Estimates, from a fitted model

For each compound: ML-estimated volume per atom [Å³]; ML-estimated thermal conductivity κ [W/(m K)]; ML-estimated shear modulus G [GPa]; ML-estimated enthalpy of formation [eV/atom]; ML-estimated Debye temperature [kelvins]
Fe2TiO(PO4)2: 11.72 2.28 47.5 -2.44 510
NdTlW2O8: 14.13 1.88 41.9 -2.50 300
Cs2MnF5: 21.3 1.15 10.8 -2.99 190
Ti2Si2P4NO17: 13.34 3.65 41.9 -2.68 510
SmMgAsF: 19.58 3.13 42.5 -2.28 340
RbNaSnCl6: 28.1 0.88 6.2 -1.66 160
Cd2Te3S9: 25.2 0.96 12.7 -0.22 190
La3Ga2: 29.7 1.56 21.9 -0.56 190
CPH9Au2: 10.92 1.64 8.1 0.02 190
NaLaSO5 (P21/c): 13.17 2.20 34.9 -2.65 420
Zr3Ga19Co3Pt2: 16.23 14.4 54 -0.49 310
FeNi2WO6: 10.42 3.92 64 -1.73 430
Na2V4Mg5O16: 11.50 3.63 55 -2.72 590
CsRb2BiF6: 22.5 0.60 11.2 -2.70 180
Ba6Bi6S17 (P212121): 27.7 0.59 21.0 -1.20 210
Nd3W2O10: 13.51 2.74 59 -3.12 380